Source of all values: a machine-learned model estimating the named method's output, not calculations or measurements. Some random noise has been added.

For the (C_F–Hf_i) defect complex in fluorite calcium fluoride, the Eb (isolated defects minus complex) for neutral pair from neutral constituents expected from ML-HSE06 is 6.4 eV.
In the case of In on the Si sublattice located at the Si(100)/Sb (arsenic type) boundary (remark: an idealized interface), the energy of segregation (dopant at the optimal interface site minus dopant in the semiconductor) from ML-r2SCAN is about -1.47 eV.
For the complex binding energy for neutral defects (energy released on pairing) for a complex of a N-for-As substitution and an As vacancy defect in zinc-blende BAs, the ML-HSE06 value is 0.8 eV.
This section concerns the Ni<sub>2</sub>Ge (Co2Si type)/Si(110) interface with the O_i defect (remark: an idealized interface), whose interface segregation energy in ML-r2SCAN is -0.4 eV.
For the binding energy (positive if they attract) (between neutral defects) of the Mn_{Mg}–In_{Mg} complex in cubic magnesia (Fm-3m), ML-HSE06 yields about 1.4 eV.
Checked the ML-HSE06 complex binding energy (positive if bound) for neutral pair from neutral constituents for a Te–Ru defect pair (Te_S–Ru_i) in zincblende zinc monosulfide (F-43m, cubic) and got about 0.71 eV.
Checked the ML-r2SCAN work of separation (relaxed separated slabs minus the joined interface, per unit area, with the impurity on its preferred side) for NiAl(110) on CoSi(001) (FeSi type) with 3.5e14 atoms/cm² of B where the two meet (remark: not checked against measurements) and got about 2.75 J m⁻².
In this work, the segregation energy per dopant atom for an interstitial Ti atom located at the Ge(100)/NiSi<sub>2</sub> boundary (remark: an idealized interface) at the ML-r2SCAN level is -2.61 eV.
